Neural-network predictions for real and hypothetical materials.

amorphous Mo94Al6 oxide by ML-r²SCAN with HSE06's shift (remark: a learned potential made the glass; this method failed a lab check) → predicted optical band gap E<sub>g</sub> from the Tauc plot 3.91 eV
melt-quenched amorphous Hf<sub>18.1</sub>Zr<sub>8</sub>Y<sub>4.5</sub>Al<sub>4.2</sub>O<sub>65.2</sub> by ML-r²SCAN with HSE06's shift (remark: a learned potential made the glass; this method failed a lab check) → predicted optical band gap E<sub>g</sub> from the Tauc plot 5.37 eV
amorphous Si81Ni17Ca2 oxide by ML-r²SCAN with HSE06's shift (remark: a learned potential made the glass; this method failed a lab check) → predicted optical band gap E<sub>g</sub> from the Tauc plot 5.57 eV
amorphous Zr59Ti29Si12 oxide by ML-r²SCAN with HSE06's shift (remark: a learned potential made the glass; this method failed a lab check) → predicted optical band gap E<sub>g</sub> from the Tauc plot 4.40 eV
melt-quenched amorphous B–Sr–In–Si–O–N (15.6 at.% B, 13.3 at.% Sr, 10.6 at.% In, 6.4 at.% Si, 31.4 at.% O and 22.7 at.% N) by ML-r²SCAN with HSE06's shift (remark: a learned potential made the glass; this method failed a lab check) → predicted optical band gap E<sub>g</sub> from the Tauc plot 3.34 eV
melt-quenched amorphous Al<sub>22.8</sub>Y<sub>17.2</sub>O<sub>60</sub> by ML-r²SCAN with HSE06's shift (remark: a learned potential made the glass; this method failed a lab check) → predicted optical band gap E<sub>g</sub> from the Tauc plot 5.70 eV
melt-quenched amorphous SbPTeS (atomic ratio Sb:P:Te:S = 6:17:61:16) by ML-r²SCAN with HSE06's shift (remark: a learned potential made the glass; this method failed a lab check) → predicted optical band gap E<sub>g</sub> from the Tauc plot 0.64 eV
melt-quenched amorphous La<sub>32.4</sub>B<sub>5.4</sub>Na<sub>3.7</sub>O<sub>58.5</sub> by ML-r²SCAN with HSE06's shift (remark: a learned potential made the glass; this method failed a lab check) → predicted optical band gap E<sub>g</sub> from the Tauc plot 4.98 eV
melt-quenched amorphous Sn<sub>20.7</sub>Si<sub>6.7</sub>Ti<sub>6</sub>O<sub>66.7</sub> by ML-r²SCAN with HSE06's shift (remark: a learned potential made the glass; this method failed a lab check) → predicted optical band gap E<sub>g</sub> from the Tauc plot 3.41 eV
melt-quenched amorphous Zr<sub>29.3</sub>Pb<sub>6</sub>O<sub>64.7</sub> by ML-r²SCAN with HSE06's shift (remark: a learned potential made the glass; this method failed a lab check) → predicted optical band gap E<sub>g</sub> from the Tauc plot 4.17 eV
melt-quenched amorphous Si–Al–O–N (34.4 at.% Si, 7 at.% Al, 17 at.% O and 41.6 at.% N) by ML-r²SCAN with HSE06's shift (remark: a learned potential made the glass; this method failed a lab check) → predicted optical band gap E<sub>g</sub> from the Tauc plot 4.89 eV
amorphous B46Ag21Si19P14 oxide by ML-r²SCAN with HSE06's shift (remark: a learned potential made the glass; this method failed a lab check) → predicted optical band gap E<sub>g</sub> from the Tauc plot 5.47 eV
amorphous Sn16Ga7Te47S30 by ML-r²SCAN with HSE06's shift (remark: a learned potential made the glass; this method failed a lab check) → predicted optical band gap E<sub>g</sub> from the Tauc plot 0.51 eV
melt-quenched amorphous GaSbTe (atomic ratio Ga:Sb:Te = 43:18:39) by ML-r²SCAN with HSE06's shift (remark: a learned potential made the glass; this method failed a lab check) → predicted optical band gap E<sub>g</sub> from the Tauc plot 0.74 eV
amorphous La56Hf38Ta6 oxide by ML-r²SCAN with HSE06's shift (remark: a learned potential made the glass; this method failed a lab check) → predicted optical band gap E<sub>g</sub> from the Tauc plot 5.25 eV
melt-quenched amorphous Ta<sub>19.4</sub>Nb<sub>7.1</sub>La<sub>2.9</sub>O<sub>70.6</sub> by ML-r²SCAN with HSE06's shift (remark: a learned potential made the glass; this method failed a lab check) → predicted optical band gap E<sub>g</sub> from the Tauc plot 4.46 eV
melt-quenched amorphous Al<sub>16.4</sub>Y<sub>10.8</sub>La<sub>8</sub>Sc<sub>4.8</sub>O<sub>60</sub> by ML-r²SCAN with HSE06's shift (remark: a learned potential made the glass; this method failed a lab check) → predicted optical band gap E<sub>g</sub> from the Tauc plot 5.70 eV
melt-quenched amorphous Zn<sub>22.7</sub>La<sub>21.8</sub>O<sub>55.5</sub> by ML-r²SCAN with HSE06's shift (remark: a learned potential made the glass; this method failed a lab check) → predicted optical band gap E<sub>g</sub> from the Tauc plot 3.84 eV
melt-quenched amorphous Al–Hf–Si–O–N (29.2 at.% Al, 11.6 at.% Hf, 5.6 at.% Si, 4.3 at.% O and 49.3 at.% N) by ML-r²SCAN with HSE06's shift (remark: a learned potential made the glass; this method failed a lab check) → predicted optical band gap E<sub>g</sub> from the Tauc plot 3.61 eV
melt-quenched amorphous GeSbSe (atomic ratio Ge:Sb:Se = 6:39:55) by ML-r²SCAN with HSE06's shift (remark: a learned potential made the glass; this method failed a lab check) → predicted optical band gap E<sub>g</sub> from the Tauc plot 1.16 eV
melt-quenched amorphous Si<sub>17.5</sub>Sr<sub>12.1</sub>Al<sub>9.3</sub>O<sub>61.1</sub> by ML-r²SCAN with HSE06's shift (remark: a learned potential made the glass; this method failed a lab check) → predicted optical band gap E<sub>g</sub> from the Tauc plot 6.13 eV
amorphous As38Ge12Se23Nb27 by ML-r²SCAN with HSE06's shift (remark: a learned potential made the glass; this method failed a lab check) → predicted optical band gap E<sub>g</sub> from the Tauc plot 1.61 eV
melt-quenched amorphous Ta<sub>16.5</sub>Bi<sub>10</sub>Si<sub>5.8</sub>O<sub>67.7</sub> by ML-r²SCAN with HSE06's shift (remark: a learned potential made the glass; this method failed a lab check) → predicted optical band gap E<sub>g</sub> from the Tauc plot 4.35 eV
melt-quenched amorphous GeSiSe (atomic ratio Ge:Si:Se = 4:20:76) by ML-r²SCAN with HSE06's shift (remark: a learned potential made the glass; this method failed a lab check) → predicted optical band gap E<sub>g</sub> from the Tauc plot 1.88 eV